LiLaGa2O4 (space group P-6m2, no. 187), Li_La–La_Li double antisite, charge: 0 by ML-DFT-r2SCAN => antisite pair formation energy (nearby sites) 1.65 eV
Nb3Pd4 (space group I4/mmm), (001) surface by ML-DFT-PBEsol => surface energy γ 1.91 J/m2
Lu11Y5O24 (space group Pm, no. 6) by ML-r2SCAN and HSE06 => high-frequency dielectric constant ε∞ 3.64
RuAl(110)/N-terminated ε-Fe2N-type Ta2N(0001) by ML-r2SCAN+rVV10 (remark: this method failed a lab check) => work of separation (WoS) 2.88 J/m2
BaPdAl (space group P4/nmm) by ML-r2SCAN+rVV10 => shear modulus μ 9.7 GPa
La2Sn5 on a BeTe(001) substrate by ML-DFT-r2SCAN => interface energy -0.40 J/m2
Cu3Au(111)/Ca2Si(011) contact by ML-r2SCAN+rVV10 with HSE06 band edges (remark: this method failed a lab check) => n-type SBH 0.44 eV
CsTlHfF6 (space group Pm, no. 6) by ML-DFT-HSE06 => estimated E_gap 6.31 eV
Co8Te5S35(01-15) (space group R-3m, no. 166) by ML-r2SCAN+rVV10 => work function φ 5.27 eV
Na2LiNbO4 (space group P2/c, no. 13) by ML-PBE0 => estimated E_gap 6.45 eV
Mg4Ir6O19 (space group I23, no. 197) by ML-DFT-HSE06 => estimated E_gap 0.14 eV
amorphous In54Al4Se42 by ML-r2SCAN+rVV10 (remark: a learned potential made the glass) => E_form -0.43 eV/atom